Surrogate-model predictions

Task: estimate the surrogate HSE06 result for the Ti-P pair (Ti_Al–P_N) in 2H-AlN.
Answer: binding energy (positive if they attract) (P_N(+1) + Ti_Al(+1) → P_N–Ti_Al(+2)) -0.34 eV

Q: What does surrogate HSE06 give for the Hf-Hf pair (Hf_Ga–Hf_Ga) in wurtzite GaN in P6_3mc, #186?
A: The binding energy (positive if they attract) (Hf_Ga(+1) + Hf_Ga(+1) → Hf_Ga–Hf_Ga(+2)) is -0.37 eV.

Task: estimate the estimated HSE06 result for Cl on O's site next to P on O's site in Si2N2O in Cmc21 (remark: shallow levels aren't counted).
Answer: transition level above valence band (0/-2) 4.95 eV

Q: What does ML-estimated HSE06 give for the N-La pair (N_i–La_Y) in cubic Y2O3 in Ia-3, #206 (remark: shallow levels aren't counted)?
A: The transition level above valence band (0/-1) is 2.61 eV.